Properties predicted by machine learning for known or invented materials (not first-principles results)

As2 N6 Ti6 Zn1 (space group Cmcm, no. 63) by ML-r²SCAN → plasma energy ħω_p (r2SCAN) 2.90 eV
ThMn12 (space group I4/mmm) by ML-r²SCAN → Drude plasma frequency 1.61 eV
Ga7 Ir16 Pt1 Si1 Sn7 (space group P3_121, no. 152) by ML-r²SCAN → Drude plasma frequency 3.10 eV
In5 Mg1 S8 (space group F-43m, no. 216) by ML-r²SCAN → Drude plasma frequency 2.82 eV
Cu2 Ga4 In2 Sc1 (space group P-1, no. 2) by ML-r²SCAN → Drude plasma frequency 5.16 eV
Ag2 Al1 Mg3 (space group P4/mmm, no. 123) by ML-r²SCAN → Drude plasma frequency 7.43 eV
Ge3 N1 Te4 Y8 (space group R-3m, no. 166) by ML-r2SCAN+rVV10 → Drude plasma frequency 2.51 eV
Cu5 Ni15 Sn6 (space group P6_3/m, no. 176) by ML-r²SCAN → Drude plasma frequency 3.21 eV
Pd6Cu2Si (space group P42/mnm) by ML-r²SCAN → Drude plasma frequency 4.57 eV
Cu6 Mg1 P1 Pt10 (space group Pm-3, no. 200) by ML-r²SCAN → Drude plasma frequency 3.76 eV
Fe5 Si6 Ta5 (space group Pm, no. 6) by ML-r²SCAN → Drude plasma frequency 1.46 eV
Ca4 Cu1 Ga1 (space group I422, no. 97) by ML-r²SCAN → Drude plasma frequency 3.34 eV